Neither calculated nor measured, every value below is a machine-learned model's estimate of what the named method would find. Some random noise has been added.

Question: For the 1NN complex of one F atom in place of a host O atom with the Te-on-O substitution in BeO (remark: all defects neutral), what is the defect-pair binding energy in ML-HSE06? Answer: about -0.6 eV.
The ML-HSE06 value of the defect-pair binding energy (all species neutral, positive for attraction) for the 1NN complex of the Cr_i defect with the P_B substitutional defect in bulk hexagonal BN is 1.9 eV.
For the O_Te substitutional defect as a nearest neighbour of vanadium on the Zn sublattice in ZnTe (F-43m), the ML-HSE06 pair binding strength (energy by which the neutral pair lies below its separate neutral constituents) is 1.7 eV.
In the case of the first-neighbour pair formed by an extra Hf atom between lattice sites and an interstitial Cl atom in hexagonal La2O3, the association energy (energy released on pairing, with all species neutral) from ML-HSE06 is about 4.5 eV.
Evaluating the neutral binding energy (referenced to the two isolated neutral defects, positive if pairing is favoured) for the V_O defect and Cu at an interstitial site side by side in rhombohedral LaAlO3 with ML-HSE06 gives 3.1 eV.
We report the ML-HSE06 defect-pair binding energy for Ga2O3 with one Mn atom in place of a host Ga atom sitting right next to Nb occupying one Ga site (remark: all defects neutral) as 0.47 eV.
Note on F occupying one O site and an empty Ge lattice site on neighbouring sites in GeO2 (P42/mnm): neutral binding energy (referenced to the two isolated neutral defects, positive if pairing is favoured) with ML-HSE06 is 4.10 eV.
We consider one S atom in place of a host O atom in the first coordination shell of an interstitial Sc atom in wurtzite BeO, for which the ML-HSE06 neutral binding energy (referenced to the two isolated neutral defects, positive if pairing is favoured) is 0.08 eV.
The pairwise binding energy obtained with ML-HSE06 for a single Co adatom as a nearest neighbour of a single Li adatom in monolayer WS2 (remark: all defects neutral) is 1.5 eV.
